* rhombohedral TlErS$_{2}$ (0001)/trigonal Te (10-10) stack: ML-r²SCAN+rVV10 (remark: this method failed a lab check) work per unit area to separate the interface into two free surfaces 0.24 J m⁻²
* rhombohedral Ge$_{4}$As$_{2}$Te$_{7}$ (0001)/tetragonal ZnF$_{2}$ (101) stack: ML-r²SCAN+rVV10 (remark: this method failed a lab check) work per unit area to separate the interface into two free surfaces 0.30 J m⁻²
* trigonal PtS$_{2}$ (0001)/trigonal SnS$_{2}$ (0001) stack: ML-r²SCAN+rVV10 (remark: this method failed a lab check) work per unit area to separate the interface into two free surfaces 0.28 J m⁻²
* hexagonal GaN (10-10)/cubic ZnGa$_{2}$O$_{4}$ (100) stack, lattice match 2: ML-r²SCAN+rVV10 (remark: this method failed a lab check) work per unit area to separate the interface into two free surfaces 2.72 J m⁻²
* fcc Cu (111)/orthorhombic NiSi (111) stack: ML-r²SCAN+rVV10 (remark: this method failed a lab check) work per unit area to separate the interface into two free surfaces 3.26 J m⁻²
* fcc Rh (110)/orthorhombic Ca$_{2}$Si (001) stack: ML-r²SCAN+rVV10 (remark: this method failed a lab check) work per unit area to separate the interface into two free surfaces 3.55 J m⁻²
* C49 ZrSi$_{2}$ (001)/δ-NbN (100) stack, lattice match 2: ML-r²SCAN+rVV10 (remark: this method failed a lab check) work per unit area to separate the interface into two free surfaces 1.78 J m⁻²
* palmierite-type Ba$_{3}$V$_{2}$O$_{8}$ (0001)/hexagonal Hf$_{5}$Si$_{3}$ (10-10) stack: ML-r²SCAN+rVV10 (remark: this method failed a lab check) work per unit area to separate the interface into two free surfaces 1.70 J m⁻²